Properties predicted by machine learning for real and hypothetical materials.

When Ta2Se on top of diamond (100) is calculated with ML-DFT-r2SCAN, the interface energy is 3.72 J/m².